Surrogate-model predictions

With surrogate r2SCAN+rVV10, we obtain for ZrAl₃(001) on a Li(100) substrate an interfacial work of separation of 1.91 J/m^2.

Calculations on PtSe₂(0001) on a GeS(100) substrate with surrogate r2SCAN+rVV10 (remark: this method failed a lab check: work of separation) yield an interfacial work of separation of 0.36 J/m^2.

With surrogate r2SCAN+rVV10, we obtain for Pm-3m YbPd(110) on F-43m SiC(110) (remark: this method failed a lab check: work of separation) an interfacial work of separation of 2.48 J/m^2.

Calculations on NaO(10-10) on a CaHBr(001) substrate with surrogate r2SCAN+rVV10 yield an interfacial work of separation of 0.33 J/m^2.

With surrogate r2SCAN+rVV10, we obtain for P63/mmc Ti2InN(10-10) on P63/mmc Ti2AlN(10-10) an interfacial work of separation of 4.04 J/m^2.

Calculations on Bi₂Al₄O₉(010) on a ZrGeTe₄(010) substrate with surrogate r2SCAN+rVV10 yield an interfacial work of separation of 0.2 J/m^2.

With surrogate r2SCAN+rVV10, we obtain for Pnma IrSi(011) on P63/mmc Cd(0001) an interfacial work of separation of 1.71 J/m^2.

With surrogate r2SCAN+rVV10, we obtain for Lu₂Ti₂O₇(110) on a TiNiSn(110) substrate an interfacial work of separation of 1.39 J/m^2.

With surrogate r2SCAN+rVV10, we obtain for BaMg₂Bi₂(0001) on a BeO(11-20) substrate an interfacial work of separation of 0.47 J/m^2.

With surrogate r2SCAN+rVV10, we obtain for PaAs₂(001) on a Cu(110) substrate an interfacial work of separation of 2.07 J/m^2.

With surrogate r2SCAN+rVV10, we obtain for Na(110) on a Sr₃As₄(010) substrate (remark: this method failed a lab check: work of separation) an interfacial work of separation of 0.55 J/m^2.

Calculations on WC(10-10) on a NbIr₃(100) substrate with surrogate r2SCAN+rVV10 yield an interfacial work of separation of 5.67 J/m^2.

Calculations on TmTl(111) on a MoGe₂(100) substrate with surrogate r2SCAN+rVV10 yield an interfacial work of separation of 2.49 J/m^2.

With surrogate r2SCAN+rVV10, we obtain for Cmcm ZrSi(010) on Fm-3m ScB12(111) an interfacial work of separation of 3.99 J/m^2.

Calculations on NiSi₂(110) on an AgScO₂(11-20) substrate with surrogate r2SCAN+rVV10 (remark: this method failed a lab check: work of separation) yield an interfacial work of separation of 1.15 J/m^2.

With surrogate r2SCAN+rVV10, we obtain for Tm(0001) on a TiGa₃(112) substrate an interfacial work of separation of 2.92 J/m^2.